Surrogate-model predictions

{"formula": "cubic BN", "case": "As on N's site next to interstitial O", "xc": "ML-predicted HSE06", "remark": "shallow levels aren't counted", "charge transition level (0/-2) below the conduction band minimum [eV]": 1.48}
{"formula": "m-HfO2", "case": "Co interstitial beside Ca at a Hf site", "xc": "ML-HSE06", "binding energy (positive if they attract) (Ca_Hf(-2) + Co_i(0) → Ca_Hf–Co_i(-2)) [eV]": 0.43}
{"formula": "4H-silicon carbide", "sg": "P6_3mc", "case": "S incorporated on the C sublattice complexed with a vanadium interstitial", "xc": "ML-estimated HSE", "binding energy Eb (energy released on pairing) for (S_{C}-vanadium_{i})³⁺ from S_{C}²⁺ + vanadium_{i}⁺ [eV]": -0.83}
{"formula": "bixbyite In2O3", "case": "Cd on the In site paired with F on the O site", "xc": "ML-HSE06", "binding energy of the +1 complex [eV]": 0.38}
{"formula": "silicon", "case": "single H interstitial immediately neighbouring K occupying one Si site", "xc": "ML-predicted HSE06", "binding energy at E_F = the valence band's top [eV]": 0.93}
{"formula": "quartz (SiO2)", "sg": "P3221", "case": "Sn_Si substitution paired with Te in place of one O atom", "xc": "ML-estimated HSE06", "binding energy for all-neutral constituents [eV]": 0.67}
{"formula": "w-AlN", "case": "nearest-neighbour configuration of W at a site normally held by Al and an extra Na atom between lattice sites", "xc": "estimated HSE06", "remark": "shallow levels aren't counted", "thermodynamic charge transition level (-1/-2) from the valence band [eV]": 5.46}
{"formula": "cubic GaAs", "case": "substitutional tantalum on the gallium sublattice paired with titanium substituting for gallium", "xc": "ML-estimated HSE06", "binding energy for Ta_Ga(+1) + Ti_Ga(+1) → Ta_Ga–Ti_Ga(+2) [eV]": -0.04}
{"formula": "AlAs", "sg": "F-43m", "case": "interstitial C atoms carrying total charge +2, zinc-blende", "xc": "surrogate HSE06", "kinetic barrier to long-range diffusion [eV]": 1.07}
{"formula": "wurtzite ZnO", "case": "single K interstitial and one K atom in an interstitial position side by side", "xc": "ML-predicted HSE06", "binding energy at E_F = mid-gap [eV]": -0.35}
{"formula": "hexagonal La2O3", "case": "Hf_La-Sb_La complex", "xc": "ML-predicted HSE06", "remark": "shallow levels aren't counted", "transition level above valence band (-1/-3) [eV]": 4.93}
{"formula": "GeO2", "sg": "P42/mnm", "case": "Fe atom at an interstitial site carrying total charge +3, rutile", "xc": "ML-estimated r2SCAN", "migration enthalpy [eV]": 0.85}
{"formula": "beta-Si3N4", "sg": "P63/m", "case": "Br_N-P_Si complex", "xc": "surrogate HSE06", "remark": "shallow levels aren't counted", "transition level above valence band (+1/-1) [eV]": 3.69}
{"formula": "cubic Sc2O3", "sg": "Ia-3", "case": "Co at an interstitial site paired with the Sc monovacancy at nearest-neighbour distance", "xc": "ML-estimated HSE06", "neutral-state association energy [eV]": 7.67}
{"formula": "WSe2", "sg": "P63/mmc", "case": "Ge interstitial, q = -2, bulk 2H", "xc": "estimated r2SCAN", "long-range migration barrier [eV]": 1.29}
{"formula": "wurtzite GaN", "case": "Ba_Ga-In_Ga complex", "xc": "surrogate HSE06", "remark": "shallow levels aren't counted", "+1/0 level, VBM-referenced [eV]": 0.62}
{"formula": "theta-Al2O3", "sg": "C2/m", "case": "nearest-neighbour pair of substitutional N on the O site and interstitial F", "xc": "surrogate HSE06", "binding energy associated with N_O(0) + F_i(0) → N_O–F_i(0) [eV]": 1.9}
{"formula": "InGaZnO4", "sg": "P2/m", "case": "nearest-neighbor pair of Ti in place of one In atom and N in place of one O atom, an ordered alloy", "xc": "ML-HSE06", "remark": "shallow levels aren't counted", "position of the +5/+1 level above the VBM [eV]": 0.73}
{"formula": "YF3", "sg": "Pnma", "case": "interstitial I in the +1 charge state, orthorhombic", "xc": "estimated r2SCAN", "migration barrier [eV]": 0.99}
{"formula": "rutile TiO2", "sg": "P42/mnm", "case": "1NN complex of an extra Fe atom between lattice sites with Nb at a site normally held by Ti", "xc": "ML-HSE06", "binding energy with pair and constituents neutral [eV]": 0.11}
{"formula": "HfZrO4", "sg": "Pc", "case": "Sb_Hf-Te_O complex, an ordered alloy", "xc": "ML-estimated HSE06", "remark": "shallow levels aren't counted", "transition level above valence band (+7/+5) [eV]": 0.66}
{"formula": "diamond (carbon)", "case": "complex formed by an interstitial vanadium atom and Al at a substitutional site", "xc": "surrogate HSE06", "remark": "shallow levels aren't counted", "acceptor ionization energy (0/−1) [eV]": 4.65}
{"formula": "diamond-cubic Ge", "case": "first-neighbour pair formed by a single C interstitial and one N atom in place of a host Ge atom", "xc": "ML-HSE06", "remark": "shallow levels aren't counted", "ε(+1/0) referenced to the valence band edge [eV]": 0.13}
{"formula": "zinc-blende GaP", "case": "B at a Ga site paired with a N_i interstitial", "xc": "ML-predicted HSE06", "remark": "shallow levels aren't counted", "transition level above valence band (0/-1) [eV]": 1.04}